A fitted model's guesses.

formula; functional; remark; valence band discontinuity ΔE_v (positive if higher in the film) [eV]
BaZrO3(110) deposited on HfS2(0001); ML-r²SCAN+rVV10 with HSE06 band edges; -; -0.3
CaZn2P2(0001) deposited on TiO2(100) (P42/mnm); ML-r²SCAN+rVV10 with HSE06 band edges; -; 3.0
Pnnm CaBr2(110) on R3m InSe(0001); ML-r²SCAN+rVV10 with HSE06 band edges; -; -2.3
P3121 GeO2(10-10) on R-3m MgCN2(11-20); ML-r²SCAN+rVV10 with HSE06 band edges; -; -2.1
I222 Ag2BaSnS4(001) on Cmc21 Gd3GaO6(110); ML-r²SCAN+rVV10 with HSE06 band edges; 4f levels left out; 2.3
BaHCl(001) deposited on La2O2S(01-11); ML-r²SCAN+rVV10 with HSE06 band edges; -; -0.2
GaSb(110) deposited on GaAs(110); ML-r²SCAN+rVV10 with HSE06 band edges; -; 0.4
LiCoO2(10-14) deposited on BeO(11-20); ML-r²SCAN+rVV10 with HSE06 band edges; -; 1.5
Mg3Sb2(10-11) deposited on Ca4As2O(101); ML-r²SCAN+rVV10 with HSE06 band edges; -; 0.7
C2/c Bi2Ti4O11(201) on C2/c GdNbO4(22-1); ML-r²SCAN+rVV10 with HSE06 band edges; 4f levels left out; 0.6
LiBr(100) deposited on MgAl2O4(100), lattice match 3; ML-r²SCAN+rVV10 with HSE06 band edges; -; 1.4
RbCl(110) deposited on Cs2SnCl6(110); ML-r²SCAN+rVV10 with HSE06 band edges; -; 0.9
Sr3P4(110) deposited on hexagonal MoTe2(0001); ML-r²SCAN+rVV10 with HSE06 band edges; -; 0.4
SrCl2(110) deposited on hexagonal CdTe(11-20); ML-r²SCAN+rVV10 with HSE06 band edges; -; -2.7
KNdS2(10-14) deposited on ZnSiAs2(101); ML-r²SCAN+rVV10 with HSE06 band edges; 4f levels left out; -1.3
TiPtSn(110) deposited on CuInSe2(101); ML-r²SCAN+rVV10 with HSE06 band edges; -; 0.3
P4/nmm BaHBr(001) on P41212 TeO2(101); ML-r²SCAN+rVV10 with HSE06 band edges; -; 1.1
Bi2GeTe4(0001) deposited on GaSb(100); ML-r²SCAN+rVV10 with HSE06 band edges; -; -0.9
Fm-3m PbS(100) on R3m InGaZnO4(11-20); ML-r²SCAN+rVV10 with HSE06 band edges; -; 2.3
P-31m CaSb2O6(10-11) on R-3m RbLuO2(10-14), fit 2; ML-r²SCAN+rVV10 with HSE06 band edges; -; -2.0
RbTmS2(10-14) deposited on CaCN2(11-20); ML-r²SCAN+rVV10 with HSE06 band edges; 4f levels left out; 0.4
Pm-3m CsBr(110) on F-43m GaSb(111)A; ML-r²SCAN+rVV10 with HSE06 band edges; -; -3.2
cubic GeTe(110) deposited on Ca2Ge(011); ML-r²SCAN+rVV10 with HSE06 band edges; -; -0.1
KMgF3(100) deposited on Sr4As2O(001); ML-r²SCAN+rVV10 with HSE06 band edges; -; -6.3
ZnCO3(10-14) deposited on Si(111); ML-r²SCAN+rVV10 with HSE06 band edges; -; -3.6
Na2Se(111) deposited on ZrMo2O8(20-1); ML-r²SCAN+rVV10 with HSE06 band edges; -; 3.2
LaTaO4(100) deposited on Cu2CdSiTe4(110), lattice match 2; ML-r²SCAN+rVV10 with HSE06 band edges; -; -2.8
trigonal SiO2(10-10) deposited on MgB7(001); ML-r²SCAN+rVV10 with HSE06 band edges; -; -3.9
PtO2(110) deposited on MgAl2O4(100), lattice match 2; ML-r²SCAN+rVV10 with HSE06 band edges; -; 1.7
Fdd2 PtF4(100) on P4mm BaTiO3(210), fit 3; ML-r²SCAN+rVV10 with HSE06 band edges; -; -0.9
Sm2O2Te(102) deposited on ThOS(001); ML-r²SCAN+rVV10 with HSE06 band edges; 4f levels left out; 1.6
CaMoO4(001) deposited on Ge2As2Te5(0001); ML-r²SCAN+rVV10 with HSE06 band edges; -; -3.6